Surrogate-model predictions

tetragonal Ta5Si3(110)/orthorhombic Si2N2O(110) stack | surrogate r2SCAN+rVV10 (remark: this method failed a lab check: work of separation) | work of separation 2.94 J/m²
hexagonal PdTe(10-10)/tetragonal Nb5Se4(100) stack | surrogate r2SCAN+rVV10 | work of separation 0.52 J/m²
delafossite PtCoO2(11-20)/trigonal Sc2C(0001) stack | surrogate r2SCAN+rVV10 | work of separation 4.32 J/m²
Pm-3m MgPd(111) on F-43m ZnS(111)B | surrogate r2SCAN+rVV10 (remark: this method failed a lab check: work of separation) | work of separation 1.74 J/m²
tetragonal Hf2Si(101)/orthorhombic Pd7Se4(100) stack | surrogate r2SCAN+rVV10 | work of separation 3.93 J/m²
bcc Na(110)/WC-type MoP(10-10) stack | surrogate r2SCAN+rVV10 | work of separation 1.71 J/m²
Fm-3m Cu(100) on P6222 TaGe2(0001) | surrogate r2SCAN+rVV10 | work of separation 3.25 J/m²
cubic TiCoSb(110)/zinc-blende ZnTe(100) stack | surrogate r2SCAN+rVV10 | work of separation 1.53 J/m²
hexagonal PtSb(10-11)/cubic InAs(100) stack | surrogate r2SCAN+rVV10 (remark: this method failed a lab check: work of separation) | work of separation 1.4 J/m²
hexagonal Ta4AlC3(0001)/monoclinic TaSb2(10-1) stack | surrogate r2SCAN+rVV10 | work of separation 2.41 J/m²
P6/mmm ThNi2(0001) on Pm-3m NbO(100) | surrogate r2SCAN+rVV10 | work of separation 4.19 J/m²
orthorhombic BaCO3(001)/hexagonal SrAs(10-10) stack | surrogate r2SCAN+rVV10 | work of separation 0.79 J/m²
cubic TaN(100)/Chevrel-phase Mo3Te4(10-11) stack | surrogate r2SCAN+rVV10 | work of separation 1.47 J/m²
Cmcm HfGe2(010) on Pbcn W2C(010) | surrogate r2SCAN+rVV10 | work of separation 3.84 J/m²
cubic LuS(100)/orthorhombic PtGe(001) stack | surrogate r2SCAN+rVV10 | work of separation 1.96 J/m²
Sn(100) on RhSi(110) (FeSi structure) | surrogate r2SCAN+rVV10 (remark: this method has passed no lab check, and failed one on pairs that react) | work of separation 1.52 J/m²
P4/mmm PdHg(110) on C2/m NbAs2(001) | surrogate r2SCAN+rVV10 | work of separation 2.05 J/m²
orthorhombic FeAl3Si2(110)/hexagonal TaB2(10-11) stack | surrogate r2SCAN+rVV10 | work of separation 2.63 J/m²
film of Na(110) on HfO2(110) (polar orthorhombic hafnia type) | surrogate r2SCAN+rVV10 (remark: this method failed a lab check: a work of adhesion's change between two substrates) | work of separation 0.86 J/m²
cubic CoSi2(111)/δ-NbN(100) stack | surrogate r2SCAN+rVV10 | work of separation 2.29 J/m²
tetragonal CdSnP2(101)/orthorhombic Ca2SnO4(010) stack | surrogate r2SCAN+rVV10 | work of separation 1.19 J/m²
fcc Pt(110)/tetragonal W5Si3(110) stack | surrogate r2SCAN+rVV10 | work of separation 4.97 J/m²
trigonal SiTe2(0001)/hexagonal Cr2AlC(10-10) stack | surrogate r2SCAN+rVV10 | work of separation 1.14 J/m²
cubic Nb3Sn(111)/tetragonal SrWO4(001) stack | surrogate r2SCAN+rVV10 (remark: this method failed a lab check: work of separation) | work of separation 1.5 J/m²